A fitted model's guesses for known or invented materials:

Task: estimate the ML-r²SCAN with HSE06 band edges result for the v_O defect in Ga1 La1 O3 (Pnma) (remark: further charges may be stable).
Answer: donor level (1+/0) above E_v 3.48 eV

Task: estimate the ML-r²SCAN result for the (14-50) surface of Sr3SeO6 (R-3) (from the bulk band edges).
Answer: ionization potential 4.79 eV

Task: estimate the ML-r²SCAN+rVV10 result for a Sr(001)/LaPO4(001) stack (remark: this method failed a lab check).
Answer: work of separation W_sep 0.78 J m⁻²

Q: What does ML-r²SCAN and r²SCAN+rVV10 give for CuC6N2H4SeBr (Ima2)?
A: The low-frequency dielectric constant is 5.68.